{"formula": "Y2PtGa3", "sg": "Pmm2", "xc": "ML-r²SCAN", "figure of merit ρλ along the optimal transport axis [×10⁻¹⁶ Ω m²]": 10.8}
{"formula": "AlSi2Bi", "sg": "R3m", "xc": "ML-r2SCAN+rVV10", "figure of merit ρλ along the optimal transport axis [×10⁻¹⁶ Ω m²]": 29.9}